Estimated by a model fitted to DFT

At the surrogate HSE06 level, interstitial N in the first coordination shell of La substituting for Hf in m-HfO2 shows a binding energy of the pair in charge state 0 of 0.78 eV.